Throughout this document, values are a machine-learned model's estimates of what the named functional would produce, not calculations or measurements. Some random noise has been added.

ML-predicted HSE06 defect-pair binding energy (all species neutral, positive for attraction) for Mo at a site normally held by Si and one Bi atom in place of a host Si atom on neighbouring sites in silicon: about 2.4 eV.
Based on ML-predicted HSE06, the neutral-pair binding energy for substitutional Pt on the Si site adjacent to F substituting for Si in SiGe (F-43m) is estimated at 1.7 eV.
Q: What is the ML-predicted r2SCAN segregation energy (minimum dopant energy over interface sites minus its energy within the semiconductor) for the S-on-Ge substitution placed at the C49-TiSi2 (C49)-on-Ge(001) interface (remark: an idealized interface)? A: -3.13 eV.
Going by ML-predicted HSE06, the defect-pair binding energy for SiGe with an interstitial Pt atom sitting right next to a single Ag interstitial (remark: all defects neutral) should be about 1.0 eV.
Within ML-predicted HSE06, the binding energy (neutral pair relative to its separate neutral parts, positive if bound) for the 1NN complex of Ga substituting for Al with one H atom in an interstitial position in Al2O3 (C2/m) comes to 1.3 eV.
Our ML-predicted HSE06 estimate of the neutral complex binding energy for the Sb_O substitutional defect paired with La substituting for Al at nearest-neighbour distance in Al2O3 (C2/m) is about -1.1 eV.
ML-predicted HSE06 predicts the binding energy (separated minus paired, all defects neutral) for a single Zr atom replacing Ge with Mg at a site normally held by Ge as its nearest neighbour in germanium to be about 1.7 eV.
For reference, the ML-predicted r2SCAN+rVV10 relaxed adhesion energy (work per area to split the interface, minimized over which surface keeps the impurity) for an overlayer of NiAl(110) on MgF2(110) (rutile structure) with an amount of B equivalent to 3/4 ML at the buried interface (remark: this method failed a lab check: a work of adhesion's change between two substrates) is 0.3 J/m2.
Q: What is the ML-predicted r2SCAN solute segregation energy (energy with the dopant at its preferred interface site less that with it in the semiconductor) for RhSi on Ge(001) with a substitutional Se atom at the interface (remark: an idealized interface)? A: -1.7 eV.
For Ge with Co occupying one Ge site sitting right next to the N_i defect, the binding energy (energy released when two neutral defects form a neutral pair) expected from ML-predicted HSE06 is 1.65 eV.
When the centre in Si (Fd-3m) resulting from the capture of an interstitial Ru atom by a single vacancy is treated with ML-predicted HSE06, the binding energy (drop in energy from two distant neutral defects to one neutral pair) is about 4.1 eV.
In ML-predicted HSE06, the complex binding energy (sum of the two neutral formation energies minus that of the neutral pair) associated with a pair of adjacent defects in GaSb comprising interstitial Mn and Si substituting for Sb is 1.2 eV.
System: an interface between NbIr and Si(110) containing interstitial F (remark: an idealized interface); functional: ML-predicted r2SCAN; solute segregation energy (energy with the dopant at its preferred interface site less that with it in the semiconductor): -1.81 eV.
This section concerns a vacancy decorated with one Al and two Sb on adjacent substitutional sites in Si (remark: all defects neutral), whose total vacancy-dopant binding energy in ML-predicted HSE06 is about 4.6 eV.
According to ML-predicted r2SCAN, the interfacial work of separation for the Cu(001)-on-W5Si3(101) (W5Si3 structure) interface carrying Zr at 9.7 atoms per nm² (remark: not checked against measurements) equals 3.2 J/m².
